# Learned estimates of DFT results for possibly hypothetical materials

[ML-DFT (r2SCAN)] La6PtO12 (space group No. 148) (remark: without LO-TO splitting): highest Γ-point phonon frequency = 611 cm⁻¹
[ML-DFT (r2SCAN)] Ti6Ga4N (space group No. 20) (remark: without LO-TO splitting): highest Γ-point phonon frequency = 555 cm⁻¹
[ML-DFT (r2SCAN)] GeCrO4 (space group I41/amd) (remark: without LO-TO splitting): highest Γ-point phonon frequency = 847 cm⁻¹
[ML-DFT (r2SCAN)] ScBiO2(O2) (space group No. 8) (remark: without LO-TO splitting): highest Γ-point phonon frequency = 677 cm⁻¹
[ML-r²SCAN+U] CaV3O8 (space group No. 12) (remark: without LO-TO splitting): highest Γ-point phonon frequency = 993 cm⁻¹
[ML-r²SCAN+rVV10] K3LiZn4As4 (space group No. 187) (remark: without LO-TO splitting): highest Γ-point phonon frequency = 335 cm⁻¹
[ML-r²SCAN+rVV10] RbPb2Cl5 (space group No. 14) (remark: without LO-TO splitting): highest Γ-point phonon frequency = 221 cm⁻¹
[ML-DFT (r2SCAN)] Ca3Mg6Mn3B3PS15 (space group No. 2) (remark: without LO-TO splitting): highest Γ-point phonon frequency = 860 cm⁻¹
[ML-DFT (r2SCAN)] Nd2Ti2Cd6PoO15 (space group No. 2) (remark: without LO-TO splitting): highest Γ-point phonon frequency = 691 cm⁻¹
[ML-DFT (r2SCAN)] Na5Ge2 (space group No. 166) (remark: without LO-TO splitting): highest Γ-point phonon frequency = 234 cm⁻¹
[ML-r²SCAN+rVV10] K2PaTe3 (space group C2/m) (remark: without LO-TO splitting): highest Γ-point phonon frequency = 156 cm⁻¹
[ML-DFT (r2SCAN)] P2O5 (space group P321) (remark: without LO-TO splitting): highest Γ-point phonon frequency = 1335 cm⁻¹
[ML-DFT (r2SCAN)] Ba2Y3TiSbO11 (space group No. 15) (remark: without LO-TO splitting): highest Γ-point phonon frequency = 737 cm⁻¹
[ML-DFT (r2SCAN)] TlYMo2O8 (space group No. 164) (remark: without LO-TO splitting): highest Γ-point phonon frequency = 986 cm⁻¹
[ML-DFT (r2SCAN)] Sc4As2O9 (space group No. 55) (remark: without LO-TO splitting): highest Γ-point phonon frequency = 861 cm⁻¹
[ML-DFT (r2SCAN)] Ca4NbSn2BiO12 (space group No. 9) (remark: without LO-TO splitting): highest Γ-point phonon frequency = 760 cm⁻¹